SrO0.86N0.1 on Si was studied in ML-r2SCAN with hybrid band edges (remark: a learned potential made the glass; this method failed a lab check), where its conduction band discontinuity (Sr1O0.86N0.1 relative to Si) equals 0.4 eV.
Within ML-r2SCAN with hybrid band edges, Hf3N4 on GaN (remark: a learned potential made the glass; this method failed a lab check) is found to have a conduction band discontinuity (Hf3N4 relative to GaN) of 0.3 eV.
Cd0.375Mg0.625Te/Cd0.6875Mg0.3125Se0.1875Te0.8125 on CdTe(001) was studied in ML-HSE06 + SOC (remark: this method failed a lab check), where its conduction-band edge of Cd0.6875Mg0.3125Se0.1875Te0.8125 above that of Cd0.375Mg0.625Te equals -0.5 eV.
YbKF3 in Pm-3m, No. 221 was studied in ML-r2SCAN, where its ωp equals 1.0 eV.